# Neural-network predictions (not simulated directly)

alpha-dibismuth trimolybdenum dodecaoxide, Na interstitial defect; ML-r²SCAN, against HSE06's band edges; depth of the defect's deepest level from the nearer band edge: 0.71 eV
Cr3NiB6 (Amm2); ML-DFT-r2SCAN; logarithmic derivative of the magnetic moment with respect to volume: 4.08
Sc5Ge3P (P42/mbc); ML-DFT-r2SCAN (remark: probably metallic, and in good metals electrons carry most of the heat); theoretical minimum κL: 1.03 W/(m K)
KSi5Se8 (Cm, No. 8); ML-DFT-r2SCAN; cV(298 K): 0.389 J/g·K